Machine-learning estimates, not calculations

At the ML-estimated r2SCAN+rVV10 level, Pm-3n Cr3Si(100) on Pnma BiF3(010) (remark: this method failed a lab check: work of separation) shows a separation work of 1.27 J/m². According to ML-estimated r2SCAN+rVV10, ThO₂ (110) deposited on La₂O₂Te (101) has a separation work of 1.23 J/m². At the ML-estimated r2SCAN+rVV10 level, P-6m2 WC(11-20) on P4/mmm MnPt(110) shows a separation work of 3.79 J/m². According to ML-estimated r2SCAN+rVV10, Ce(111) on SrMoO4(001) (scheelite structure) (remark: this method failed a lab check: a work of adhesion's change between two substrates) has an ideal work of separation (W_sep) of 1.53 J/m². At the ML-estimated r2SCAN+rVV10 level, Pm-3m PdCu3(111) on P6/mmm FeSn(10-10) shows a separation work of 2.64 J/m². At the ML-estimated r2SCAN+rVV10 level, TaRu (101) deposited on Dy (0001) shows a separation work of 3.51 J/m². According to ML-estimated r2SCAN+rVV10, Fddd TiGe2(111) on Fm-3m YH2(111) has a separation work of 1.81 J/m². According to ML-estimated r2SCAN+rVV10, the fluorite-type NiSi₂ (110)/TiAl (101) interface (remark: this method has passed no lab check, and failed one on pairs that react) has an ideal work of separation (W_sep) of 3.1 J/m².